| crystal | symmetry | functional | remark | log moment slope with log volume |
|---|---|---|---|---|
| Ho2CoSn2 | C2/m | ML-r2SCAN meta-GGA | 4f moments left out | 1.6 |
| Fe₂AgNaS₄ | Pc | ML-r2SCAN meta-GGA | - | 0.3 |